Calculated results with some random noise added

Within approximate HSE06, a defect pair of silicon-site beryllium and silicon-site titanium in 4H-SiC is found to have a binding energy (positive if they attract) (Fermi level at the valence band's top) of 0.08 eV. Within approximate HSE06, a defect pair of substitutional indium and interstitial sodium in Si is found to have a binding energy (positive if they attract) (Fermi level at mid-gap) of 0.77 eV. A defect pair of indium-site tin and an indium vacancy in bixbyite In₂O₃ (Ia-3, #206) was studied in approximate HSE06, where its binding energy (positive if they attract) (between neutral defects) equals 1.11 eV. Within approximate HSE06, a defect pair of oxygen-site nitrogen and an oxygen vacancy in ferroelectric orthorhombic HfO₂ (remark: a level of N_O–v_O may be missing) is found to have a binding energy (positive if they attract) (between neutral defects) of 2.64 eV. N on O's site next to Y on Al's site in alpha-Al2O3 (R-3c) was studied in approximate HSE06, where its binding energy (positive if they attract) (N_O(+1) + Y_Al(0) → N_O–Y_Al(+1)) equals 0.65 eV. Within approximate HSE06, a defect pair of arsenic-site selenium and gallium-site tin in gallium arsenide GaAs is found to have a binding energy (positive if they attract) (between neutral defects) of 0.25 eV. Si on Hf's site next to a vacancy of Hf in HfZrO4 (Pc) (an ordered alloy) was studied in approximate HSE06 (remark: the host may rearrange around Si_Hf–v_Hf(0); the host may rearrange around Si_Hf–v_Hf(-1)), where its transition level above valence band (0/-1) equals 1.43 eV. Within approximate HSE06, a defect pair of oxygen-site fluorine and strontium-site lanthanum in tetragonal SrTiO₃ (remark: sensitive to the host's soft mode; the perfect host can distort, which the reference lacks) is found to have a binding energy (positive if they attract) (F_O(+1) + La_Sr(+1) → F_O–La_Sr(+2)) of 0.11 eV. A defect pair of aluminum-site boron and nitrogen-site sulfur in aluminum nitride AlN was studied in approximate HSE06, where its binding energy (positive if they attract) (B_Al(0) + S_N(0) + e⁻ → B_Al–S_N(-1)) equals 1.82 eV. Within approximate r²SCAN, diffusion of interstitial zinc in zircon-type HfSiO₄ (I4₁/amd, #141) (charge state 0) is found to have a migration barrier (along [0 0 1]) of 0.17 eV. A defect pair of selenium-site phosphorus and tungsten-site tantalum in 2H-WSe₂ was studied in approximate HSE06, where its binding energy (positive if they attract) (P_Se(0) + Ta_W(-1) + h⁺ → P_Se–Ta_W(0)) equals -0.4 eV. A defect pair of gallium-site zinc and a nitrogen vacancy in gallium nitride GaN was studied in approximate HSE06, where its transition level above valence band (+2/0) equals 1.33 eV. A defect pair of oxygen-site fluorine and zinc-site silicon in zinc oxide ZnO was studied in approximate HSE06, where its binding energy (positive if they attract) (between neutral defects) equals -1.61 eV. A defect pair of substitutional arsenic and the carbon self-interstitial in cubic C (Fd-3m, #227) was studied in approximate HSE06, where its binding energy (positive if they attract) (As_C(+1) + C_i(+1) → As_C–C_i(+2)) equals -0.16 eV. Diffusion of interstitial tungsten in fluorite-type CaF₂ (Fm-3m, #225) (charge state +2) was studied in approximate r²SCAN (remark: 4 of the search's elastic bands or relaxations gave no result, which could hide a lower path; r2SCAN's barrier changed by -0.58 eV from the smaller supercell to the larger, so it may not be converged in the cell's size; The program warned of excitonic_instability at the lowest form or on the highest hop, so an electronic state may not be the lowest; At the highest saddle the closed shell isn't the lowest electronic state), where its migration barrier (in all three dimensions) equals 3.79 eV. Within approximate HSE06, a defect pair of aluminum-site silicon and an aluminum vacancy in aluminum arsenide AlAs (remark: Si_Al–v_Al can rearrange into a lower defect; v_Al can rearrange into a lower defect) is found to have a binding energy (positive if they attract) (Si_Al(+1) + v_Al(-1) → Si_Al–v_Al(0)) of 0.82 eV. A defect pair of oxygen-site nitrogen and an oxygen vacancy in alpha-SnO (P4/nmm, #129) was studied in approximate HSE06, where its binding energy (positive if they attract) (N_O(-1) + v_O(0) → N_O–v_O(-1)) equals 0 eV. Diffusion of interstitial nitrogen in monoclinic ZrO₂ (P2₁/c, #14) (charge state -3) was studied in approximate r²SCAN (remark: The r2SCAN search in 96 sites also met a path whose top is at only about 1.2 eV), where its migration barrier (within the (1 0 0) plane) equals 2.85 eV. A defect pair of antisite nitrogen on the boron sublattice and a boron vacancy in h-BN (P6₃/mmc, #194) was studied in approximate HSE06 (remark: v_B can rearrange into a lower defect), where its binding energy (positive if they attract) (N_B(0) + v_B(-2) → N_B–v_B(-2)) equals 0.99 eV. Within approximate r²SCAN, diffusion of interstitial boron in zinc selenide ZnSe (charge state +3) is found to have a migration barrier (in all three dimensions) of 1.49 eV. S migration by the vacancy mechanism in TiO2 (P42/mnm) (rutile, on O's site, paired with a vacancy of O, charge +2) was studied in approximate HSE06, where its migration barrier (within the (0 0 1) plane) equals 1.54 eV. Within approximate r²SCAN, diffusion of interstitial tungsten in ordered zinc-blende SiGe (F-43m, #216) (charge state 0) (remark: At the highest saddle the closed shell isn't the lowest electronic state; If the spin changes on the way, to 2 unpaired electrons, the barrier in r2SCAN could be as low as 2.16 eV; If the spin changes on the way, to 2 unpaired electrons, the barrier in HSE06 could be as low as 2.18 eV; If the spin changes on the way, to 4 unpaired electrons, the barrier in r2SCAN in the smaller cell could be as low as 2.20 eV) is found to have a migration barrier (in all three dimensions) of 2.29 eV. Within approximate r²SCAN, diffusion of interstitial chromium in bixbyite Sc₂O₃ (Ia-3, #206) (charge state +3, unpaired electrons: 3) (remark: r2SCAN's barrier changed by -0.40 eV from the smaller supercell to the larger, so it may not be converged in the cell's size) is found to have a migration barrier (in all three dimensions) of 2.04 eV. Vacancy-assisted diffusion of substitutional chlorine on tellurium sites in zinc telluride ZnTe (charge state +1) was studied in approximate r²SCAN, where its migration barrier (in all three dimensions) equals 1.46 eV. Diffusion of interstitial molybdenum in rutile SnO₂ (P4₂/mnm, #136) (charge state +3, unpaired electrons: 3) was studied in approximate HSE06 (remark: At the lowest form or the saddle a carrier is only weakly bound, and spreads over much of the supercell; If the spin changes on the way, to 1 unpaired electrons, the barrier in r2SCAN could be as low as 1.38 eV; If the spin changes on the way, to 1 unpaired electrons, the barrier in HSE06 could be as low as 1.51 eV), where its migration barrier (along [1 0 0]) equals 2.17 eV. A defect pair of substitutional boron and interstitial lithium in Ge was studied in approximate HSE06, where its binding energy (positive if they attract) (between neutral defects) equals 0.94 eV. Within approximate r²SCAN, As migration by the interstitial mechanism in MgO (Fm-3m) (rock-salt, charge -1) is found to have a migration barrier (in all three dimensions) of 0.79 eV. Within approximate r²SCAN, diffusion of interstitial manganese in β-Si₃N₄ (P6₃/m, #176) (charge state +2, unpaired electrons: 5) is found to have a migration barrier (along [0 0 1]) of 0.09 eV. A defect pair of germanium-site silicon and a germanium vacancy in α-quartz GeO₂ (P3₁21, #152) was studied in approximate HSE06 (remark: Si_Ge–v_Ge(0) has rearranged away from the named sites; the host may rearrange around Si_Ge–v_Ge(0); the host may rearrange around Si_Ge–v_Ge(-2); Si_Ge–v_Ge can rearrange into a lower defect), where its transition level above valence band (0/-2) equals 3.89 eV. Within approximate r²SCAN, He migration by the interstitial mechanism in BAs (F-43m) (zinc-blende, charge 0) is found to have a migration barrier (in all three dimensions) of 1.89 eV. Within approximate HSE06, a defect pair of interstitial hydrogen and interstitial hydrogen in zircon-type ZrSiO₄ is found to have a binding energy (positive if they attract) (Fermi level at the valence band's top) of -0.02 eV. Within approximate r²SCAN, vacancy-assisted diffusion of substitutional germanium on tantalum sites in WC-type TaN (P-6m2, #187) is found to have a migration barrier (within the (0 0 1) plane) of 3.68 eV.